Surrogate-model predictions

| Crystal | Functional | Remark | Result |
|---|---|---|---|
| Cmcm InVO4(011)/I4_1/a BaWO4(001) stack | surrogate r²SCAN+rVV10 | - | ideal work of separation (W_sep) 1 J m-2 |
| Re(0001) on top of polar orthorhombic hafnia-type HfO2(210) | surrogate r²SCAN+rVV10 | this method failed a lab check: a work of adhesion's change between two substrates | separation work 1.8 J m-2 |
| F-43m ScAuSn(100) on Fm-3m NaBr(100) | surrogate r²SCAN+rVV10 | - | ideal work of separation (W_sep) 0.4 J m-2 |
| Fm-3m AcH2(110)/Pnma LaYO3(110) stack | surrogate r²SCAN+rVV10 | this method failed a lab check: work of separation | ideal work of separation (W_sep) 1.2 J m-2 |